Estimates for ideal, clean interfaces

Task: estimate the ML-predicted r2SCAN+rVV10 result for P-421c Pd4Se(001) on Fd-3m Bi2Ru2O7(100).
Answer: work of interfacial separation 2.12 J/m^2